Task: estimate the ML-r2SCAN+rVV10 result for cubic BaSnO3 (110) on a tetragonal CuInS2 (110) substrate, fit 2 (remark: this method failed a lab check).
Answer: interface separation energy 1.21 J m-2

Task: estimate the ML-r2SCAN+rVV10 result for P63/m Ba4Ta2O9(0001) on I41md NbP(101), fit 3 (remark: this method failed a lab check).
Answer: interface separation energy 0.64 J m-2

Q: What does ML-r2SCAN+rVV10 give for hexagonal Ta2AlC (0001) on a Lu3GaO6 (110) [Cmc21] substrate (remark: this method failed a lab check)?
A: The interface separation energy is 2.03 J m-2.

Task: estimate the ML-r2SCAN+rVV10 result for orthorhombic ZrSi2 (010) on a monoclinic Ca3WO6 (001) substrate, fit 3 (remark: this method failed a lab check).
Answer: interface separation energy 1.94 J m-2

Q: What does ML-r2SCAN+rVV10 give for cubic Pt (111) on a cubic ScNi2 (100) substrate (remark: this method failed a lab check)?
A: The interface separation energy is 4.96 J m-2.

Q: What does ML-r2SCAN+rVV10 give for Fd-3m LuRh2(111) on P3221 SiO2(10-10) (remark: this method failed a lab check)?
A: The interface separation energy is 3.64 J m-2.

Q: What does ML-r2SCAN+rVV10 give for cubic K2PdCl6 (111) on a hexagonal AlTi4N3 (0001) substrate (remark: this method failed a lab check)?
A: The interface separation energy is 3.23 J m-2.

Task: estimate the ML-r2SCAN+rVV10 result for cubic FeNi3 (111) on a cubic SiC2N4 (100) substrate (remark: this method failed a lab check).
Answer: interface separation energy 1.52 J m-2

Q: What does ML-r2SCAN+rVV10 give for Fm-3m PbS(110) on F-43m CuCl(110), fit 2 (remark: this method failed a lab check)?
A: The interface separation energy is 0.57 J m-2.

Task: estimate the ML-r2SCAN+rVV10 result for orthorhombic IrSi (010) on an orthorhombic PtGeSe (010) substrate (remark: this method failed a lab check).
Answer: interface separation energy 1.80 J m-2

Q: What does ML-r2SCAN+rVV10 give for cubic Ca3BiN (100) on a monoclinic Ta2O5 (100) substrate (remark: this method failed a lab check)?
A: The interface separation energy is 1.75 J m-2.

Task: estimate the ML-r2SCAN+rVV10 result for orthorhombic Bi2Al4O9 (010) on a trigonal SrMg2Sb2 (10-11) substrate (remark: this method failed a lab check).
Answer: interface separation energy 0.59 J m-2

Q: What does ML-r2SCAN+rVV10 give for cubic Al (100) on a hexagonal InN (11-20) substrate (remark: this method failed a lab check)?
A: The interface separation energy is 2.33 J m-2.

Task: estimate the ML-r2SCAN+rVV10 result for Fm-3m Cs2GeF6(110) on P63/mmc PtSb(10-10) (remark: this method failed a lab check).
Answer: interface separation energy 0.25 J m-2

Task: estimate the ML-r2SCAN+rVV10 result for cubic YPtSb (110) on a cubic Ar (111) substrate (remark: this method failed a lab check).
Answer: interface separation energy 0.19 J m-2

Q: What does ML-r2SCAN+rVV10 give for Cmcm TiSi2(010) on Fdd2 Ag2O3(010) (remark: this method failed a lab check)?
A: The interface separation energy is 6.96 J m-2.